# A fitted model's guesses for possibly hypothetical materials (not calculations)

formula  symmetry  method  result
Ca2Zn15Co10Ge3  R3, no. 146  ML-DFT-r2SCAN  universal anisotropy index 0.4
La6AlGa16Pt9  Pmn2_1, no. 31  ML-DFT-r2SCAN  resistivity times mean free path along worst axis 82 ×10⁻¹⁶ Ω m²